Estimated by a model fitted to DFT

{"formula": "wurtzite GaN", "sg": "P63mc", "case": "interstitial Be beside Ge substituting for Ga", "xc": "ML-estimated HSE06", "energy lowering upon pairing, Ge_Ga(+1) + Be_i(+2) + 2 e⁻ → Ge_Ga–Be_i(+1) [eV]": 0}
{"formula": "InGaZnO4", "sg": "P2/m", "case": "one Ti atom in place of a host Zn atom immediately neighbouring Lu occupying one Zn site, an ordered alloy", "xc": "ML-estimated HSE06", "binding energy with pair and constituents neutral [eV]": -0.48}
{"formula": "rutile SnO2", "case": "Ta on Sn's site next to interstitial F", "xc": "estimated HSE06", "binding energy of the pair in charge state +1 [eV]": 0.38}
{"formula": "alpha-quartz SiO2", "sg": "P3221", "case": "interstitial Li adjacent to C on the Si sublattice", "xc": "ML-predicted HSE06", "binding energy for all-neutral constituents [eV]": 1.89}
{"formula": "zircon-type ZrSiO4", "case": "nearest-neighbour configuration of the Sn-on-Si substitution and the Y_Si substitutional defect", "xc": "estimated HSE06", "binding energy of the pair in charge state +2 [eV]": 0.13}
{"formula": "monoclinic ZrO2", "case": "Na_Zr-W_Zr complex", "xc": "ML-estimated HSE06", "defect-pair binding energy for Na_Zr(-1) + W_Zr(+2) + h⁺ → Na_Zr–W_Zr(+2) [eV]": 0.73}
{"formula": "β-Ga2O3", "sg": "C2/m", "case": "O interstitial beside a Mn interstitial", "xc": "estimated HSE06", "binding energy (positive if they attract) (Mn_i(+1) + O_i(0) → Mn_i–O_i(+1)) [eV]": 1.31}
{"formula": "4H-SiC", "case": "Pt on C's site next to Te on C's site", "xc": "ML-predicted HSE06", "binding energy (positive if they attract) (Pt_C(-2) + Te_C(0) → Pt_C–Te_C(-2)) [eV]": 0.72}
{"formula": "Ge-I", "case": "Li interstitial and an interstitial Ni atom on neighbouring sites", "xc": "ML-HSE06", "binding energy (positive if they attract) (Li_i(+1) + Ni_i(0) → Li_i–Ni_i(+1)) [eV]": 0.11}
{"formula": "HfO2", "sg": "Pca21", "case": "C on O's site next to Cd on Hf's site", "xc": "surrogate HSE06", "complex binding energy, C_O(-2) + Cd_Hf(-2) → C_O–Cd_Hf(-4) [eV]": -0.63}
{"formula": "HfZrO4", "sg": "Pc", "case": "Be on Hf's site next to a vacancy of Hf, an ordered alloy", "xc": "ML-HSE06", "energy released by the reaction Be_Hf(-2) + v_Hf(-2) → Be_Hf–v_Hf(-4) [eV]": 0.53}
{"formula": "wurtzite AlN", "case": "Si on the Al sublattice with substitutional P on the Al site as its nearest neighbour", "xc": "estimated HSE06", "energy lowering upon pairing, P_Al(+2) + Si_Al(+1) → P_Al–Si_Al(+3) [eV]": -1.13}